Estimated by a model fitted to DFT

At the surrogate HSE06 level, an O self-interstitial neighboring Y incorporated on the Hf sublattice in m-HfO2 shows a complex binding energy (positive means attraction) for Fermi level at the conduction band minimum of -0.07 eV.

At the ML-estimated HSE06 level, Ni in an interstitial position neighboring Hf incorporated on the Zr sublattice in monoclinic ZrO2 shows a complex binding energy (positive means attraction) for (Hf_{Zr}-Ni_{i}) (q = +1) formed from Hf_{Zr} (q = 0) + Ni_{i} (q = +1) of 0 eV.

According to surrogate HSE06, Li in an interstitial position neighboring F in an interstitial position in Ge-I has a complex binding energy (positive means attraction) for (F_{i}-Li_{i}) (q = 0) formed from F_{i} (q = -1) + Li_{i} (q = +1) of 0.55 eV.

At the surrogate HSE06 level, Cr in an interstitial position neighboring Be incorporated on the Al sublattice in alpha-Al2O3 (remark: shallow levels aren't counted) shows a (2+/+) thermodynamic transition level above the valence band edge of 2.28 eV.

At the ML-estimated HSE06 level, As on O's site next to interstitial H in HfZrO4 in Pc (an ordered alloy) shows a complex binding energy (positive means attraction) for (As_{O}-H_{i}) (q = +8) formed from As_{O} (q = +7) + H_{i} (q = +1) of -0.67 eV.

At the ML-predicted HSE06 level, Nb incorporated on the Mo sublattice neighboring F incorporated on the S sublattice in 2H-MoS2 (remark: shallow levels aren't counted) shows an acceptor ionization energy (0/-) of 1.08 eV.

At the ML-r²SCAN level, migration of the Hf_{Si}–V_{Si} pair in nickel silicide NiSi in Pnma, No. 62 (orthorhombic) shows a migration barrier of 1.87 eV.

At the ML-predicted HSE06 level, Na in an interstitial position neighboring Mg incorporated on the Zr sublattice in zircon (ZrSiO4) (remark: shallow levels aren't counted) shows a (2+/+) thermodynamic transition level above the valence band edge of 0 eV.

At the surrogate HSE06 level, C in an interstitial position neighboring I incorporated on the N sublattice in wurtzite AlN shows a complex binding energy (positive means attraction) for Fermi level at the conduction band minimum of 1.32 eV.

According to surrogate HSE06, Ga incorporated on the Si sublattice neighboring C incorporated on the N sublattice in beta-Si3N4 has a complex binding energy (positive means attraction) for (C_{N}-Ga_{Si}) (q = -2) formed from C_{N} (q = -1) + Ga_{Si} (q = -1) of -1.05 eV.

According to ML-estimated HSE06, Mo on La's site next to Si on O's site in hexagonal La2O3 in P-3m1 has a complex binding energy (positive means attraction) for neutral defects of 2.47 eV.

According to ML-HSE06, interstitial C next to interstitial K in diamond cubic Si in Fd-3m has a complex binding energy (positive means attraction) for neutral defects of 1.23 eV.

According to ML-estimated HSE06, F on C's site next to interstitial O in C in Fd-3m has a complex binding energy (positive means attraction) for neutral defects of 4.9 eV.

According to surrogate r²SCAN, B migration by the interstitial mechanism in InGaAs2 in P-4m2 (ordered zinc-blende, charge -1) has a migration barrier of 0.97 eV.

At the estimated r²SCAN level, migration of the Mo_{Sc}–V_{Sc} pair in scandium oxide Sc2O3 in Ia-3, No. 206 (bixbyite, q=0) shows a migration barrier of 3.23 eV.

At the ML-estimated HSE06 level, Na incorporated on the Cu sublattice neighboring Al incorporated on the Cu sublattice in cuprite Cu2O shows a complex binding energy (positive means attraction) for (Al_{Cu}-Na_{Cu}) (q = 0) formed from Al_{Cu} (q = 0) + Na_{Cu} (q = 0) of 0.09 eV.

According to estimated HSE06, As on B's site next to Sc on B's site in BN in F-43m has a complex binding energy (positive means attraction) for neutral defects of 0.31 eV.

At the ML-r²SCAN level, In migration by the interstitial mechanism in Y3Al5O12 in Ia-3d (garnet, charge +3) shows a migration barrier of 1.05 eV.

According to surrogate HSE06, C on O's site next to Zn on Si's site in Si2N2O in Cmc21 (remark: shallow levels aren't counted) has a (3-/4-) thermodynamic transition level above the valence band edge of 4.97 eV.

According to estimated HSE06, I incorporated on the Se sublattice neighboring Cl incorporated on the Se sublattice in 2H-WSe2 in P6_3/mmc, No. 194 (remark: shallow levels aren't counted) has a (2+/+) thermodynamic transition level above the valence band edge of 0.92 eV.

According to ML-predicted HSE06, Zn incorporated on the Ga sublattice neighboring Sr incorporated on the Ga sublattice in cubic GaSb has a complex binding energy (positive means attraction) for (Sr_{Ga}-Zn_{Ga}) (q = -1) formed from Sr_{Ga} (q = -1) + Zn_{Ga} (q = -1) + h⁺ of 0 eV.

According to ML-predicted HSE06, W incorporated on the Ga sublattice neighboring Ca incorporated on the In sublattice in indium gallium zinc oxide InGaZnO4 in P2/m, No. 10 (an ordered alloy) has a complex binding energy (positive means attraction) for Fermi level at the valence band maximum of 0.41 eV.

According to ML-HSE06, a Ga monovacancy neighboring Cd incorporated on the Ga sublattice in beta-Ga2O3 (remark: shallow levels aren't counted) has a (3-/4-) thermodynamic transition level above the valence band edge of 2.59 eV.

At the ML-HSE06 level, H in an interstitial position neighboring Sc incorporated on the Sn sublattice in tetragonal rutile SnO2 shows a complex binding energy (positive means attraction) for Fermi level in the middle of the gap of 0.82 eV.

According to surrogate HSE06, Zn incorporated on the In sublattice neighboring Mn incorporated on the In sublattice in bixbyite In2O3 in Ia-3, No. 206 has a complex binding energy (positive means attraction) for Fermi level at the host's own trapped hole's level of -0.01 eV.

According to surrogate HSE06, Hf on Ga's site next to interstitial C in wurtzite GaN in P63mc has a complex binding energy (positive means attraction) for (Hf_{Ga}-C_{i}) (q = 0) formed from Hf_{Ga} (q = +1) + C_{i} (q = -1) of 1.23 eV.

At the ML-estimated HSE06 level, Y incorporated on the Si sublattice neighboring C incorporated on the Si sublattice in alpha-quartz SiO2 in P3_221, No. 154 (remark: shallow levels aren't counted) shows a (2+/+) thermodynamic transition level above the valence band edge of 0.07 eV.

According to surrogate HSE06, interstitial C next to interstitial Li in wurtzite BeO in P63mc has a complex binding energy (positive means attraction) for (C_{i}-Li_{i}) (q = +1) formed from C_{i} (q = 0) + Li_{i} (q = +1) of 0.66 eV.

At the ML-estimated HSE06 level, Si incorporated on the Ti sublattice neighboring S incorporated on the O sublattice in anatase TiO2 in I4_1/amd, No. 141 shows a complex binding energy (positive means attraction) for neutral defects of 0.46 eV.

At the surrogate r²SCAN level, migration of the Au interstitial in yttrium fluoride YF3 in Pnma, No. 62 (orthorhombic, q=+3) shows a migration barrier of 2.06 eV.

At the ML-estimated r²SCAN level, Cd migration by the interstitial mechanism in HfSiO4 in I41/amd (zircon-type, charge +2) shows a migration barrier of 0.16 eV.

At the surrogate HSE06 level, Li in an interstitial position neighboring S incorporated on the C sublattice in 3C-SiC in F-43m, No. 216 (remark: shallow levels aren't counted) shows a (3+/+) thermodynamic transition level above the valence band edge of 1.95 eV.